Approximate values: calculated results with some random noise added.

The approximate HSE06 data give the trap depth Ec − Et (+3/+2) for a complex of a N-on-O substitution and a Li-on-Ga substitution in beta-gallium sesquioxide as about 2.2 eV.
Note on the AlN (000-1)–Mo2N interface (remark: this method failed its lab check): Schottky barrier height for electrons with approximate r2SCAN with HSE06 band edges is about 3.31 eV.
Using approximate HSE06, we find that the trap depth Ec − Et (+1/−1) for a complex of a Zn-on-Ga substitution and a F-on-N substitution in gallium mononitride (GaN) is 0.08 eV.
The predicted migration barrier for 3D diffusion for vacancy-assisted diffusion of substitutional Ge on Cu sites in copper (Cu), using approximate r2SCAN, is about 0.7 eV.
The trap level Et − Ev (+2/0) that approximate HSE06 assigns to a complex of a H interstitial defect and an O-on-P substitution in indium monophosphide (InP) (remark: O_P–H_i(0) has rearranged away from the named sites) is about 0.89 eV.
Entry for a complex of a Mg-on-Si substitution and a C-on-O substitution in low quartz (silicon(IV) oxide): approximate r2SCAN association energy (C_O⁰ + Mg_Si⁻¹ -> (C_O-Mg_Si)⁻¹, positive means attraction) = 1.5 eV.
Approximate HSE06 predicts the trap depth Ec − Et (−1/−2) for O on F's site next to a vacancy of Ca in CaF2 (Fm-3m) (remark: the host may rearrange around O_F–v_Ca(-1); O_F–v_Ca can rearrange into a lower defect) to be 5.9 eV.
At the approximate HSE06 + spin-orbit coupling level, the segregation energy relative to the bulk for Sn_Si at the a-Hf0.50Si0.50/Si contact (sample 3, plane 2, site 2, neighbours: 1 Hf, 4 Si) is -0.12 eV.
